Estimates, from a fitted model

ML-estimated E_g [eV]
Cs1.9Tl0.1Hg3S4: 2.56
Li2.4K0.6MoBrO4 [P4/nmm]: 4.21
Nd4P2W2O9: 1.14
DyMn3Cr4O12: 2.07
Cs2Ge0.1Sn0.9Se3: 2.14
Ag2Hg0.96Cd0.04GeO4 [I-42m]: 1.60
Sr0.7Nd1.3CoO4: 1.58
KBi0.05Sb0.95S2: 1.72
K4P4H7Ru2N18: 2.39
RbTeI1.1Br1.9 [Pnma]: 1.71
Rb0.02Cs1.98ZrBr6: 3.61
HfS0.9O2.1: 3.55
Ge0.25Sn0.75As2: 0.62
CeOSbSe1.6S0.4: 0.61
LiIn5S8: 2.16
Sb1.92As0.08S3: 1.71
platinous bromide: 1.87
RbEr2Ag3Te3.5S1.5: 1.47
Cd0.9Zn0.1AgAsS4: 2.15
NiO5Pr2Sr: 2.27
I2NiMnO6: 2.97
Y1.89Zn0.11Ru2O7 [Fd-3m]: 0.67
K2La2Sb1.6Dy0.4S9: 2.11
Li2Gd3GaNi2O9: 3.65